* ZrMo2Si6 in Pnma, No. 62: ML-r2SCAN meta-GGA shear modulus 131 GPa
* Ni5CrSe in P4/mmm, No. 123: ML-r2SCAN meta-GGA shear modulus 67 GPa
* ordered Sr2Si0.75Ge0.25 in Fm-3m, No. 225: ML-r2SCAN meta-GGA shear modulus 19.3 GPa
* W3MoTe6Se2 in P3m1, No. 156: ML-r2SCAN+rVV10 shear modulus 32.3 GPa
* In9Co6Ge5B5Pt9 in C2/m, No. 12: ML-r2SCAN meta-GGA shear modulus 55 GPa
* La3Tb9Ni4Ir12 in R-3: ML-r2SCAN meta-GGA shear modulus 45.6 GPa
* AuZnMoF7 in P21/c, No. 14: ML-r2SCAN meta-GGA shear modulus 12.4 GPa
* AgBGeO4 in R3c: ML-r2SCAN meta-GGA shear modulus 29.9 GPa
* Pr4SnTe3 in I4/mmm, No. 139: ML-r2SCAN meta-GGA shear modulus 31.7 GPa
* Ca3Al2TiSi3O13F2 in Cc, No. 9: ML-r2SCAN meta-GGA shear modulus 77 GPa
* Zr18Zn6In6Fe3Pd14 in Cmmm, No. 65: ML-r2SCAN meta-GGA shear modulus 49 GPa
* SrLaAuS3 in Cmcm, No. 63: ML-r2SCAN meta-GGA shear modulus 19.3 GPa
* Ba3Au2Sn4 in C2/m: ML-r2SCAN meta-GGA shear modulus 23.2 GPa
* Ba2NiSb2 in C2/m: ML-r2SCAN+rVV10 shear modulus 21.7 GPa
* GaGeAsTe in R3m, No. 160: ML-r2SCAN meta-GGA shear modulus 15.9 GPa
* Zr8Sc4MnAl3N8 in P-62m, No. 189: ML-r2SCAN meta-GGA shear modulus 113 GPa
* Cs11TaV2Zn4S18 in P213, No. 198: ML-r2SCAN meta-GGA shear modulus 7.2 GPa
* Co4Pd in C2/c: ML-r2SCAN+rVV10 shear modulus 83 GPa
* Hg2Zn2Te3Se in C2: ML-r2SCAN+rVV10 shear modulus 18.8 GPa
* Cd3(VO)2(PO4)4 in P-1: ML-r2SCAN meta-GGA shear modulus 37.5 GPa
* TiCuMg in I4/mmm, No. 139: ML-r2SCAN meta-GGA shear modulus 46.0 GPa
* LiYO2 in C2/c, No. 15: ML-r2SCAN meta-GGA shear modulus 58 GPa
* Cs6Al8O15 in P-1, No. 2: ML-r2SCAN+rVV10 shear modulus 26.5 GPa
* Ca12Si3O16(OH)4 in P-1: ML-r2SCAN meta-GGA shear modulus 52 GPa
* Hf3Zr15Ru2O40 in P1: ML-r2SCAN meta-GGA shear modulus 93 GPa
* Hf4ZnP in I422: ML-r2SCAN meta-GGA shear modulus 85 GPa
* K2Ca5Po2 in P3121, No. 152: ML-r2SCAN+rVV10 shear modulus 6.2 GPa
* BeInAlSiAs4 in I-4, No. 82: ML-r2SCAN+rVV10 shear modulus 46.2 GPa
* SrGaO3 in Pm-3m, No. 221: ML-r2SCAN+U shear modulus 65 GPa
* Ta2In3 in I4/mmm, No. 139: ML-r2SCAN meta-GGA shear modulus 45.8 GPa
* BeNbCo3F12 in P21/c: ML-r2SCAN+U shear modulus 26.7 GPa
* Hf5CoSn3 in P-6c2, No. 188: ML-r2SCAN meta-GGA shear modulus 68 GPa